Estimates, from a fitted model

Columns: ML-estimated temperature of fusion [K]; ML-estimated thermal conductivity [W m⁻¹ K⁻¹]; ML-estimated volume per atom V₀ [Å³]; ML-estimated Young's modulus E [gigapascals]
ClF | 176 1.77 20.0 12.8
Eu4Zr3H6Cl14 | 898 1.63 22.0 39.5
Y26Ru8In9 | 1313 1.26 25.9 87
Pb(V3S4)2 | 1622 2.30 16.85 115
Rb2AgCl3 | 725 0.58 30.9 21.4
AgFeF4 | 884 1.75 13.30 56
LuIn | 1561 29.0 25.2 64
Pr15DyO24 | 2338 2.16 16.25 134
Ta2Bi3F19 | 669 0.76 14.95 45.3
KTa3O8 | 1974 2.76 13.85 148
CaPt3O4 (Pm-3n, #223) | 1825 9.6 12.00 167
CePt3 | 1938 5.1 17.79 141
Cs3GdCl6 | 1044 0.78 37.8 19.8
Ba2Sr10Nb3Sb3S27 | 1297 0.57 25.4 54
KTe13 | 637 1.57 34.9 28.7
Sc2SiI10 | 648 0.66 40.4 16.1